Estimated by a model fitted to DFT

Within surrogate HSE06, Mo replacing Al paired with Mo replacing Al in α-Al2O3 (remark: shallow levels aren't counted) is found to have a transition level above valence band (+4/+3) of 1.84 eV. N on B's site next to Nb on B's site in h-BN (P63/mmc) was studied in ML-predicted HSE06 (remark: shallow levels aren't counted), where its transition level above valence band (+1/0) equals 2.62 eV. Mg replacing Si paired with O replacing Si in 4H-SiC (P63mc, no. 186) was studied in ML-HSE06 (remark: shallow levels aren't counted), where its transition level above valence band (0/-1) equals 1.56 eV. Mg replacing Hf paired with an interstitial Fe atom in monoclinic HfO2 was studied in ML-predicted HSE06 (remark: shallow levels aren't counted), where its transition level above valence band (+3/+2) equals 0.04 eV. Within ML-predicted HSE06, Hf replacing Al paired with Ni replacing Al in AlN (remark: shallow levels aren't counted) is found to have a transition level above valence band (-1/-2) of 5.17 eV. Within ML-HSE06, an interstitial N atom paired with an interstitial Na atom in HfZrO4 (Pc, no. 7) (chemically ordered alloy) (remark: shallow levels aren't counted) is found to have a transition level above valence band (+3/+2) of 1.75 eV. Within surrogate HSE06, Ga replacing La paired with Li replacing La in hexagonal La2O3 (remark: shallow levels aren't counted) is found to have a transition level above valence band (-2/-4) of 4.55 eV. Ge replacing Y paired with an interstitial Co atom in C-type Y2O3 was studied in ML-HSE06 (remark: shallow levels aren't counted), where its transition level above valence band (-2/-3) equals 5.27 eV. Within ML-predicted HSE06, Sn replacing Ce paired with an interstitial F atom in fluorite CeO2 (remark: shallow levels aren't counted) is found to have a transition level above valence band (+1/0) of 0.63 eV. Sc replacing Zr paired with W replacing Zr in monoclinic ZrO2 was studied in ML-estimated HSE06 (remark: shallow levels aren't counted), where its transition level above valence band (+2/+1) equals 0.25 eV. Within ML-HSE06, an interstitial F atom paired with an interstitial N atom in cuprite (Cu2O) (remark: shallow levels aren't counted) is found to have a transition level above valence band (-1/-2) of 1.71 eV. Within ML-predicted HSE06, the Ga self-interstitial paired with the N self-interstitial in GaN (remark: shallow levels aren't counted) is found to have a transition level above valence band (+3/+2) of 0.34 eV. Ba on Ca's site next to interstitial Co in CaF2 (Fm-3m) was studied in ML-predicted HSE06 (remark: shallow levels aren't counted), where its transition level above valence band (0/-1) equals 8.24 eV. Within ML-HSE06, Sn on C's site next to interstitial N in C (Fd-3m) (remark: shallow levels aren't counted) is found to have a transition level above valence band (+1/0) of 1.98 eV. Within ML-predicted HSE06, Br on O's site next to Ga on O's site in rutile TiO2 (P42/mnm) (remark: shallow levels aren't counted) is found to have a transition level above valence band (+6/+4) of 1.71 eV. An interstitial C atom paired with an interstitial Na atom in tetragonal SrTiO3 (I4/mcm, no. 140) was studied in ML-estimated HSE06 (remark: shallow levels aren't counted), where its transition level above valence band (+3/+2) equals 2.36 eV.